Surrogate-model predictions

interface between Pt3Sn(111) and Sn-terminated Zr2SnC(0001)
functional: ML-estimated r²SCAN+rVV10
remark: this method has passed no lab check, and failed one on pairs that react
work of separation: 2.7 J/m²

bcc V(111)/fluorite-type NiSi2(110) interface
functional: ML-estimated r²SCAN+rVV10
work of separation: 4.1 J/m²

I4/mcm Nb5Ge3(110) on Pnma P2O5(100)
functional: ML-estimated r²SCAN+rVV10
remark: this method failed a lab check: work of separation
work of separation: 0.9 J/m²

orthorhombic IrSi(101)/orthorhombic SnS(100) interface
functional: ML-estimated r²SCAN+rVV10
remark: this method failed a lab check: work of separation
work of separation: 0.8 J/m²

tetragonal Cr5B3(001)/orthorhombic La3TaO7(100) interface
functional: ML-estimated r²SCAN+rVV10
remark: this method failed a lab check: work of separation
work of separation: 1.2 J/m²

pyrochlore La2Zr2O7(110)/rhombohedral NdAlO3(11-20) interface
functional: ML-estimated r²SCAN+rVV10
work of separation: 1 J/m²

hcp Tl(0001)/monoclinic CoGe(001) interface
functional: ML-estimated r²SCAN+rVV10
work of separation: 2 J/m²

interface between Cu(001) and α-silicon nitride-type Si3N4(10−10)
functional: ML-estimated r²SCAN+rVV10
remark: this method failed its lab check
work of separation: 2.3 J/m²

trigonal BaMg2P2(0001)/zinc-blende AlSb(111)B interface
functional: ML-estimated r²SCAN+rVV10
work of separation: 1.1 J/m²

hexagonal Pd2Ge(10-10)/tetragonal TiAl3(101) interface
functional: ML-estimated r²SCAN+rVV10
work of separation: 3.5 J/m²

orthorhombic perovskite NaMgF3(010)/rhombohedral Al6Ge5(10-11) interface
functional: ML-estimated r²SCAN+rVV10
work of separation: 0.6 J/m²

cubic CoAl(111)/monoclinic Gd3BiO3(001) interface
functional: ML-estimated r²SCAN+rVV10
remark: this method failed a lab check: work of separation
work of separation: 1.9 J/m²